* PdBi2/arsenene monolayer contact: ML-r2SCAN+rVV10 with HSE06 band edges (remark: this method failed a lab check) electron barrier 0.50 eV
* monolayer MoSi2N4 on Ti3C2Cl2: ML-r2SCAN+rVV10 with HSE06 band edges (remark: this method failed a lab check) electron barrier 1.24 eV
* NiTe2/MoSSe monolayer (S side down) contact: ML-r2SCAN+rVV10 with HSE06 band edges (remark: this method failed a lab check) electron barrier 0.40 eV
* CoSi2 (111)/WSi2N4 monolayer contact: ML-r2SCAN+rVV10 with HSE06 band edges (remark: this method failed a lab check) electron barrier 1.93 eV
* TaN (110)/GaTe monolayer contact: ML-r2SCAN+rVV10 with HSE06 band edges (remark: this method failed a lab check) electron barrier 0.66 eV
* RhTe2/PtSe2 monolayer contact: ML-r2SCAN+rVV10 with HSE06 band edges (remark: this method failed a lab check) electron barrier 0.83 eV
* CoSi2 (111)/BiOI monolayer contact: ML-r2SCAN+rVV10 with HSE06 band edges (remark: this method failed a lab check) electron barrier 0.06 eV
* Os (0001)/WS2 monolayer contact: ML-r2SCAN+rVV10 with HSE06 band edges (remark: this method failed a lab check) electron barrier 0.74 eV